# Approximate values from a learned model for materials that may not exist (not first-principles results)

ML-r²SCAN run on triclinic WCd₂S₄ in P1, No. 1, evaluated at temperature T = 300 K finished: frequency below which phonons contribute 90% of κL = 90 cm⁻¹